Estimated by a model fitted to DFT

Y₃TaO₇(100)/calcium pyrotantalate (110) stack
functional: surrogate r²SCAN+rVV10
work of interfacial separation: 1.32 J/m2

I4/mmm ZrH2(101) on P-6m2 WC(10-10)
functional: surrogate r²SCAN+rVV10
work of interfacial separation: 3.74 J/m2

bismuth triiodide (0001)/AgScSe₂(0001) stack
functional: surrogate r²SCAN+rVV10
work of interfacial separation: 0.5 J/m2

MgPd(111)/gallium phosphide (111)A stack
functional: surrogate r²SCAN+rVV10
remark: this method failed a lab check: work of separation
work of interfacial separation: 2.26 J/m2